# Neural-network predictions for materials that may not exist (not calculations)

Calculations on HfO6TaY (P42nm, #102) with ML-r2SCAN yield a highest thickness coupling coefficient k_t² of 0.03 %.

With ML-r2SCAN+U and HSE06, we obtain for BiNd3Te6 (Cmc21, #36) a highest thickness coupling coefficient k_t² of 0.71 %.

Calculations on Ti2Tl3Sn4B6O24 (I-42d) with ML-r2SCAN and HSE06 yield a highest thickness coupling coefficient k_t² of 0.14 %.

Calculations on CuFeHf2O6 (R3, #146) with ML-r2SCAN+U and HSE06 yield a highest thickness coupling coefficient k_t² of 5.12 %.

With ML-r2SCAN, we obtain for ordered Ga0.5In0.5Te0.25S0.75 (C2, #5) a highest thickness coupling coefficient k_t² of 1.38 %.

Calculations on Sr2Ta2O7 (Cmc21) with ML-r2SCAN yield a highest thickness coupling coefficient k_t² of 4.64 %.

With ML-r2SCAN, we obtain for NiIn2TiO6 (R3) a highest thickness coupling coefficient k_t² of 11.14 %.

With ML-r2SCAN+U and HSE06, we obtain for Mn2O15Pb4Rb2Si4 (Imm2, #44) a highest thickness coupling coefficient k_t² of 2.10 %.

Calculations on AgIn5Se4Te4 (P-42m) with ML-r2SCAN+rVV10 and r2SCAN yield a highest thickness coupling coefficient k_t² of 0.67 %.

Calculations on C2CaS4 (P1, #1) with ML-r2SCAN+rVV10 and r2SCAN yield a highest thickness coupling coefficient k_t² of 2.23 %.

Calculations on LaNb3O9 (C2, #5) with ML-r2SCAN yield a highest thickness coupling coefficient k_t² of 33.82 %.

With ML-r2SCAN+U and HSE06, we obtain for NiBi2O4 (P4122) a highest thickness coupling coefficient k_t² of 0.15 %.

Calculations on CdMnO6Ti2 (R3, #146) with ML-r2SCAN+U and HSE06 yield a highest thickness coupling coefficient k_t² of 1.14 %.

Calculations on double perovskite GdMgNaO6W with ML-r2SCAN and HSE06 yield a highest thickness coupling coefficient k_t² of 1.36 %.

With ML-r2SCAN, we obtain for fresnoite (Ba2O8Si2Ti) a highest thickness coupling coefficient k_t² of 10.10 %.

Calculations on inverse spinel Al2NiO4 (P4122, #91) with ML-r2SCAN+U and HSE06 yield a highest thickness coupling coefficient k_t² of 0.02 %.

With ML-r2SCAN+U and HSE06, we obtain for P5Ga3O12 (Cc) a highest thickness coupling coefficient k_t² of 5.09 %.

With ML-r2SCAN and HSE06, we obtain for V6Cu2Bi2O21 (Fmm2) a highest thickness coupling coefficient k_t² of 3.44 %.

With ML-r2SCAN+rVV10 and r2SCAN, we obtain for Sc7GaP8 (F-43m) a highest thickness coupling coefficient k_t² of 0.27 %.

Calculations on CoO6SnY2 (R3, #146) with ML-r2SCAN+U and HSE06 yield a highest thickness coupling coefficient k_t² of 7.55 %.

With ML-r2SCAN, we obtain for half-Heusler RhSbZr a highest thickness coupling coefficient k_t² of 0.26 %.

Calculations on K2O6SbTa (R3, #146) with ML-r2SCAN and HSE06 yield a highest thickness coupling coefficient k_t² of 0.91 %.

With ML-r2SCAN, we obtain for ordered ZrIrSb0.5As0.5 (Pm, #6) a highest thickness coupling coefficient k_t² of 0.21 %.

With ML-r2SCAN, we obtain for Ag2HgS3SiTe (Cm, #8) a highest thickness coupling coefficient k_t² of 2.65 %.